Predictions of a model fitted to DFT for possibly hypothetical materials (not first-principles results)

ML-r2SCAN meta-GGA gives Ba1 In5 La4 (No. 47) a shear modulus of elasticity of 20.1 GPa.
ML-r2SCAN+rVV10 gives GaSbTe3 (P21/m) an E_f of -0.20 eV atom⁻¹.
ML-r2SCAN+rVV10 predicts that monolayer HfS2 on Ti(0001) has an unrelaxed W_sep of 3.16 J/m^2.
ML-r2SCAN+U+rVV10 gives the (001) surface of KYMnWO6 (P21) a valence band maximum below the vacuum level of 2.72 eV.
ML-r2SCAN+U+rVV10 predicts that F12 Mn1 V2 (No. 13) has an estimated bandgap of 1.30 eV.
ML-r2SCAN meta-GGA predicts that the (10-14) surface of Y2CN (R-3m) has a vacuum work function of 3.05 eV.
ML-r2SCAN meta-GGA gives a MnAs contact to ZnO(000-1) an interface energy E_int of 1.76 J/m^2.
ML-r2SCAN+U gives Nb1 O6 Ti1 Y1 (No. 33) a m_h of 4.3 mₑ.